Estimated by a model fitted to DFT

When a film of hexagonal MnSb(10-10) on cubic NaCl(100) is calculated with ML-estimated r2SCAN+rVV10 (remark: this method failed a lab check: work of separation), the interfacial work of separation is 0.21 J m⁻². We ran ML-estimated r2SCAN+rVV10 on a film of orthorhombic Cu3Sn(100) on tetragonal NbPd3(001) and found that its interfacial work of separation is 3.4 J m⁻². We ran ML-estimated r2SCAN+rVV10 on Fm-3m CoSi2(111) on I4/mmm Gd2BiO2(001) and found that its interfacial work of separation is 2.38 J m⁻². When a film of hexagonal AlB2(10-11) on tetragonal Y2BiO2(001) is calculated with ML-estimated r2SCAN+rVV10, the interfacial work of separation is 2.26 J m⁻². We ran ML-estimated r2SCAN+rVV10 on Ce(001)/MoO2(−101) (tugarinovite structure) (remark: this method has passed no lab check, and failed one on pairs that react) and found that its interfacial work of separation is 3.57 J m⁻². We ran ML-estimated r2SCAN+rVV10 on a film of cubic BeS(100) on cubic PbSe(100) and found that its interfacial work of separation is 0.64 J m⁻². When a film of monoclinic HfSe3(10-1) on tetragonal CuAlS2(110) is calculated with ML-estimated r2SCAN+rVV10, the interfacial work of separation is 0.53 J m⁻². When I41/amd WB(001) on P42/mnm CoF2(100) is calculated with ML-estimated r2SCAN+rVV10 (remark: this method failed a lab check: work of separation), the interfacial work of separation is 1.34 J m⁻². We ran ML-estimated r2SCAN+rVV10 on a film of tetragonal FeNi(001) on fluorite-type PtIn2(111) and found that its interfacial work of separation is 2.48 J m⁻². When Na(110)/Li2SiO3(100) (lithium metasilicate structure) is calculated with ML-estimated r2SCAN+rVV10 (remark: this method failed a lab check: a work of adhesion's change between two substrates), the interfacial work of separation is 0.35 J m⁻². We ran ML-estimated r2SCAN+rVV10 on a film of tetragonal Pd4Se(100) on hexagonal PbI2(0001) (remark: this method failed a lab check: work of separation) and found that its interfacial work of separation is 0.91 J m⁻². We ran ML-estimated r2SCAN+rVV10 on a film of CsCl-type TmTl(111) on hexagonal NbSe2(0001) and found that its interfacial work of separation is 1.94 J m⁻². When a film of orthorhombic V3B4(001) on zircon-type HfSiO4(110) is calculated with ML-estimated r2SCAN+rVV10 (remark: this method failed a lab check: work of separation), the interfacial work of separation is 1.81 J m⁻². When a film of L21 Co2MnAl(111) on tetragonal Zr2Ni(211) is calculated with ML-estimated r2SCAN+rVV10, the interfacial work of separation is 4.42 J m⁻². When Fm-3m TiN(100) on Pm-3m RuAl(111) is calculated with ML-estimated r2SCAN+rVV10, the interfacial work of separation is 2.91 J m⁻². When a film of Heusler Co2MnGe(111) on CrB-type NiB(010) is calculated with ML-estimated r2SCAN+rVV10, the interfacial work of separation is 4.01 J m⁻². When a film of C15 ScNi2(110) on SiO2(100) (P4_12_12) is calculated with ML-estimated r2SCAN+rVV10 (remark: this method failed a lab check: work of separation), the interfacial work of separation is 3.45 J m⁻². When a film of cubic TbHg(100) on tetragonal BaMoO4(001) is calculated with ML-estimated r2SCAN+rVV10 (remark: this method failed a lab check: work of separation), the interfacial work of separation is 1.72 J m⁻². We ran ML-estimated r2SCAN+rVV10 on a film of orthorhombic CrB(021) on cubic Xe(111) (remark: this method failed a lab check: work of separation) and found that its interfacial work of separation is 0.25 J m⁻². We ran ML-estimated r2SCAN+rVV10 on a film of tetragonal Pd4Se(001) on kesterite Cu2ZnSnS4(100) (remark: this method failed a lab check: work of separation) and found that its interfacial work of separation is 2.27 J m⁻². When a film of bcc Na(110) on tetragonal Nb3B2(111) is calculated with ML-estimated r2SCAN+rVV10, the interfacial work of separation is 1.57 J m⁻². When a film of C49 ZrSi2(010) on rhombohedral GeSb2Te4(0001) is calculated with ML-estimated r2SCAN+rVV10 (remark: this method failed a lab check: work of separation), the interfacial work of separation is 1.6 J m⁻². When a film of antiperovskite Ti3AlN(100) on hexagonal Be(0001) is calculated with ML-estimated r2SCAN+rVV10, the interfacial work of separation is 2.9 J m⁻². We ran ML-estimated r2SCAN+rVV10 on a film of Heusler Co2FeGa(111) on orthorhombic Pt2Ge3(100) and found that its interfacial work of separation is 3.8 J m⁻².